compound	symmetry	theory	remark	result
Br4H12Mo10N2Sn	C2/m, no. 12	ML-r2SCAN+rVV10	-	elastic constant (C33) 79 GPa
LuMgMoNaO6	P21, no. 4	ML-LDA	-	estimated least direct gap 2.61 eV
tetragonal Tb2O2Te(103) deposited on cubic MgS(100)	-	ML-r2SCAN+rVV10	-	interface dipole -0.05 eV
VNi2Ga in contact with AlN(000-1)	-	ML-r2SCAN with HSE06 band edges	this method failed a lab check	hole barrier 3.04 eV